Surrogate-model predictions

tetragonal BaTe₂(100) with a trigonal PtS₂(0001) overlayer | estimated r2SCAN+rVV10 | work of interfacial separation 0.38 J/m²
B2 ThTe(110) with a tetragonal Ti₂N(111) overlayer | estimated r2SCAN+rVV10 | work of interfacial separation 2.41 J/m²
tetragonal CuInSe₂(103) with an oP₁₀-CrB₄(100) overlayer | estimated r2SCAN+rVV10 (remark: this method failed a lab check: work of separation) | work of interfacial separation 2.82 J/m²
cubic BeS(110) with an ε-Cu₁₅Si₄(110) overlayer | estimated r2SCAN+rVV10 (remark: this method failed a lab check: work of separation) | work of interfacial separation 1.09 J/m²